Surrogate-model predictions

Calculations on Pm-3m SmRh(111) on Fm-3m Cu(100) with ML-r2SCAN+rVV10 yield a work of separation W_sep of 3.12 J/m2.
Calculations on Mo3Ga(111) [Pm-3n] on top of Mo3Ge(111) [Pm-3n] with ML-r2SCAN+rVV10 yield a work of separation W_sep of 5.81 J/m2.
Calculations on Rh(001) on BaO(001) (rock salt structure) with ML-r2SCAN+rVV10 (remark: this method failed a lab check: a work of adhesion's change between two substrates) yield a work of separation W_sep of 1.32 J/m2.
With ML-r2SCAN+rVV10, we obtain for LaNi2(110) [Fd-3m] on top of V2GaC(0001) [P63/mmc] a work of separation W_sep of 3.83 J/m2.
With ML-r2SCAN+rVV10, we obtain for Cu3Al(001) [Pmmn] on top of AgBr(100) [Fm-3m] (remark: this method failed a lab check: work of separation) a work of separation W_sep of 1.32 J/m2.
Calculations on Nb2AlC(0001) [P63/mmc] on top of AuSn(10-10) [P63/mmc] with ML-r2SCAN+rVV10 yield a work of separation W_sep of 3.06 J/m2.
Calculations on NbIr(110) [P4/mmm] on top of Sr2Ru3O10(100) [C2/m] with ML-r2SCAN+rVV10 yield a work of separation W_sep of 3 J/m2.
With ML-r2SCAN+rVV10, we obtain for F-43m CuCl(100) on F-43m ZnS(100) a work of separation W_sep of 1.7 J/m2.
With ML-r2SCAN+rVV10, we obtain for LaPd3(100) [Pm-3m] on top of CuAl2(211) [I4/mcm] a work of separation W_sep of 3.75 J/m2.
With ML-r2SCAN+rVV10, we obtain for Pm-3m CoGa(110) on Pm-3m TiRu(111) a work of separation W_sep of 3.8 J/m2.
With ML-r2SCAN+rVV10, we obtain for Ibam SiS2(110) on Fm-3m BaO(100) a work of separation W_sep of 0.23 J/m2.
Calculations on AlB2(0001) [P6/mmm] on top of MgI2(0001) [P-3m1] with ML-r2SCAN+rVV10 (remark: this method failed a lab check: work of separation) yield a work of separation W_sep of 0.3 J/m2.